Surrogate-model predictions

Compound & Theory & Remark & W$_{sep}$ [J m-2] \\
\hline
P4/mmm TiAl(001) on R-3m RbTmS2(10-11) & ML-r2SCAN+rVV10 & this method failed a lab check: work of separation & 1.7 \\
NbN(100) (Fm$\bar{3}$m) covered by NbAu$_{2}$(11$\bar{2}$0) (P6/mmm) & ML-r2SCAN+rVV10 & - & 2.5 \\
TiSi(110) (Pnma) covered by Hf$_{3}$Te$_{2}$(001) (I4/mmm) & ML-r2SCAN+rVV10 & - & 0.7 \\
PtO$_{2}$(010) (Pnnm) covered by ZrIr$_{3}$(110) (Pm$\bar{3}$m) & ML-r2SCAN+rVV10 & this method failed a lab check: work of separation & 4 \\
PbS(100) (Fm$\bar{3}$m) covered by TiRu(100) (Pm$\bar{3}$m) & ML-r2SCAN+rVV10 & this method failed a lab check: work of separation & 2.7 \\
Pt(111) bonded to molybdenum disilicide-structured WSi$_{2}$(110) & ML-r2SCAN+rVV10 & this method has passed no lab check, and failed one on pairs that react & 4.3 \\
SiGe(110) (F$\bar{4}$3m) covered by Ni(111) (Fm$\bar{3}$m) & ML-r2SCAN+rVV10 & this method failed a lab check: work of separation & 3.3 \\
Li(111) (Im$\bar{3}$m) covered by ScAl$_{3}$(111) (Pm$\bar{3}$m) & ML-r2SCAN+rVV10 & - & 1.5 \\
YP(100) (Fm$\bar{3}$m) covered by PaIr$_{3}$(100) (Pm$\bar{3}$m) & ML-r2SCAN+rVV10 & - & 3.9 \\
SiSe$_{2}$(110) (Ibam) covered by Ru$_{4}$Si$_{3}$(001) (Pnma) & ML-r2SCAN+rVV10 & this method failed a lab check: work of separation & 0.8 \\
HgF$_{2}$(111) (Fm$\bar{3}$m) covered by BaMoO$_{3}$(100) (Pm$\bar{3}$m) & ML-r2SCAN+rVV10 & this method failed a lab check: work of separation & 2.8 \\
ZnGeN$_{2}$(100) (Pna2$_{1}$) covered by LiC(101) (Immm) & ML-r2SCAN+rVV10 & - & 1.1 \\